Surrogate-model predictions

With estimated HSE06 hybrid DFT, we obtain for Lu_Hf-Ag_Hf in monoclinic HfO2 (remark: shallow levels aren't counted) a (0/+1) donor level below the conduction band of 5.28 eV.

Calculations on Sc_C-Cl_C in 3C-SiC with estimated HSE06 hybrid DFT (remark: shallow levels aren't counted) yield a (+3/+4) transition level above the valence band of 0.14 eV.